Approximate values from a learned model for real and hypothetical materials (not first-principles results).

## Imma BaAg₂(011) deposited on R3m GeTe(11-20)
ML-r2SCAN+rVV10 results
remark: this method failed a lab check
work of separation (WoS): 1.16 J/m²

## P42/nmc ZrO2(100) on Fm-3m NiO(100)
ML-r2SCAN+rVV10 results
remark: this method failed a lab check
work of separation (WoS): 1.56 J/m²

## C2/c NdNbO₄(22-1) deposited on R-3m GeSb₂Te₄(0001)
ML-r2SCAN+rVV10 results
remark: this method failed a lab check
work of separation (WoS): 0.41 J/m²

## P4/mmm Sr₂Nb₅O₉(001) deposited on P-4m2 InGaP₂(100) [zincblende (110)], coincidence cell 3
ML-r2SCAN+rVV10 results
remark: this method failed a lab check
work of separation (WoS): 0.94 J/m²